Machine-learning estimates, not calculations

{"compound": "aluminum nitride", "system": "O_N–Ta_Al complex", "method": "ML-HSE", "binding energy (positive if they attract) (O_N(0) + Ta_Al(0) → O_N–Ta_Al(0)) [eV]": 1.48}
{"compound": "bixbyite indium oxide", "space_group": "Ia-3, #206", "system": "Ru interstitial migration, charge state +1", "method": "ML-predicted HSE", "migration barrier [eV]": 1.31}
{"compound": "4H-SiC", "space_group": "P63mc", "system": "Au on C's site next to O on C's site", "method": "ML-predicted HSE", "remark": "shallow levels aren't counted", "transition level above valence band (+1/0) [eV]": 1.63}
{"compound": "monoclinic zirconia", "space_group": "P2_1/c, #14", "system": "F_O–N_i complex", "method": "ML-predicted HSE", "binding energy (positive if they attract) (F_O(0) + N_i(-2) → F_O–N_i(-2)) [eV]": 0.97}